| Formula | Symmetry | System | Method | Surface energy σ [J/m2] |
|---|---|---|---|---|
| Si4O7Te | Cm | (010) surface | ML-r2SCAN meta-GGA | 1.4 |
| (102) monoclinic Zn4V2O9 surface | #4 | - | ML-r2SCAN meta-GGA | 0.7 |
| (210) tetragonal Sr2MnS2F2 surface | #115 | - | ML-r2SCAN meta-GGA | 0.7 |
| (100) cubic Gd2AlSe2BrCl4 surface | #215 | - | ML-r²SCAN+rVV10 | 0.3 |
| (401) monoclinic La3AgAl surface | #12 | - | ML-r2SCAN meta-GGA | 0.8 |
| (100) orthorhombic Pt2Al3Si surface | #36 | - | ML-r2SCAN meta-GGA | 1.4 |
| Sr9YMgNb3O6 | Fmmm | (101) surface | ML-r2SCAN meta-GGA | 0.7 |
| (10-11) trigonal LiZnCr(PO4)2 surface | #143 | - | ML-r²SCAN+U | 0.9 |
| (010) orthorhombic (O2)NbF6 surface | #71 | - | ML-r²SCAN+rVV10 | 0.1 |
| (10-11) trigonal Ca9Al3N2 surface | #164 | - | ML-r²SCAN+rVV10 | 0.8 |
| (001) tetragonal CaAcGeSbPt3Se6 surface | #123 | - | ML-r²SCAN+rVV10 | 0.5 |
| (102) orthorhombic Sc2Hf4O11 surface | #38 | - | ML-r2SCAN meta-GGA | 1.1 |